Approximate values from a learned model for known or invented materials

ML-r2SCAN with HSE06 band edges run on film of Ti₃AlC₂ on 3C-SiC(110) (remark: this method failed a lab check) finished: n-type Schottky barrier = 0.48 eV
ML-r2SCAN run on ScTaNi₂Bi₂ (Pmn2₁, orthorhombic) finished: formation energy per atom = -0.36 eV/atom
ML-r2SCAN run on glassy TaYAlMgOx (Ta:Y:Al:Mg = 69:14:10:7) (remark: a learned potential made the glass) finished: formation energy per atom (ΔEf) = -3.03 eV/atom
ML-r2SCAN run on Zr₆ON₂ (P4₂/mnm, tetragonal) (remark: without LO-TO splitting) finished: maximum zone-center phonon frequency (no LO-TO splitting) = 550 cm-1
ML-HSE06 run on AgIn₂PSe₂ (I-4m2, tetragonal), Y incorporated on the In sublattice (remark: further charges may be stable) finished: acceptor level (-/0) above Ev = 1.32 eV
ML-r2SCAN+rVV10 run on monolayer GeS on TiN(110) finished: unrelaxed work of adhesion = 3.38 J/m2
ML-r2SCAN run on amorphous Al69Sc25Si6 oxide (remark: a learned potential made the glass) finished: estimated bandgap with tail states = 4.22 eV
ML-r2SCAN run on film of AuIn₂ on Si(110) finished: γ_int = 0.91 J/m2
ML-r2SCAN run on K₂La₂Ti₃O₁₀(1 0 0) slab (I4/mmm, tetragonal) finished: ionization energy = 4.61 eV
ML-r2SCAN run on CaPd₂Sn (P6₃/mmc, hexagonal) finished: bare plasma frequency ωpl = 6.05 eV
ML-r2SCAN run on Si₄MgGe₃ (P3, trigonal) finished: formation energy per atom = 0.01 eV/atom
ML-r2SCAN run on Zn₃Ga₄ (C2/m, monoclinic) (remark: without LO-TO splitting) finished: maximum zone-center phonon frequency (no LO-TO splitting) = 217 cm-1
ML-r2SCAN run on ScV2B6 (R-3m), (10-12) surface finished: workfunction = 4.32 eV
ML-r2SCAN run on glassy Si-Sc-Ta-O-N (cation ratio Si:Sc:Ta = 59:31:10, N/(N+O) = 0.27) (remark: a learned potential made the glass) finished: estimated bandgap with tail states = 3.07 eV
ML-r2SCAN run on NaSmO2 (R-3m) finished: CBM effective mass = 0.72 m_0
ML-r2SCAN+rVV10 run on La₁₁BiN₂O₁₀ (P-3m1, trigonal) finished: estimated band gap = 0.00 eV